crystal & space group & theory & Debye temperature [K] \\
\hline
Ga6P2O & C2/m & ML-r2SCAN & 330 \\
LuZrCuGe4Au & P4/mbm & ML-r2SCAN & 309 \\
LiCo2O4 & P2/m & ML-r2SCAN+U & 568 \\
La5IrAs4 & I4/m & ML-r2SCAN+rVV10 & 257 \\
Sc3Mn2NbGe3 & Amm2 & ML-r2SCAN & 444 \\
Ca8GaGe2 & Amm2 & ML-r2SCAN & 286 \\
Sr3Al4Co4 & Cmce & ML-r2SCAN & 310 \\
NbP2 & P63/mmc & ML-r2SCAN+rVV10 & 566 \\
MgCrGe6W3F30 & P-1 & ML-r2SCAN+U+rVV10 & 223 \\
CsSrCa2Ni & P4/mmm & ML-r2SCAN & 174 \\
Mg4TaRu5 & Amm2 & ML-r2SCAN & 375 \\
Ga7Cu2 & C2/m & ML-r2SCAN & 241 \\
Sc12Ir6Zn & C2 & ML-r2SCAN & 235 \\
Ba3WN3 & P63/m & ML-r2SCAN+rVV10 & 222 \\
Y4NCl5 & C2/m & ML-r2SCAN & 293 \\
CaSr3Co8 & R3m & ML-r2SCAN & 246 \\
SrNb2N4 & Cc & ML-r2SCAN & 287 \\
Sc3Ru3As2Ge & P-62m & ML-r2SCAN & 456 \\
Sr2Li2La2SeO8 & Pnma & ML-r2SCAN & 444 \\
Ag4TiS4 & R32 & ML-r2SCAN & 162 \\
WSiCu & P4/nmm & ML-r2SCAN & 435 \\
Sc3Co2RuBi3 & P-62m & ML-r2SCAN & 271 \\
ErAlO3 & C2/c & ML-r2SCAN & 512 \\
WMo14Cr & P4/mmm & ML-r2SCAN & 461 \\